Q: What does ML-r²SCAN with HSE06 band edges give for a Sr vacancy defect (VSr) in Nb6O16Sr (space group I4/mmm) (remark: further charges may be stable)?
A: The donor level (0/+) above Ev is 0.83 eV.

Q: What does ML-HSE06+SOC give for the ZnTe/Al0.8125Ga0.1875As0.1875Sb0.8125 heterojunction (substrate: In0.625Al0.375As(001)) (remark: this method failed a lab check)?
A: The CBM of Al0.8125Ga0.1875As0.1875Sb0.8125 relative to ZnTe is -0.33 eV.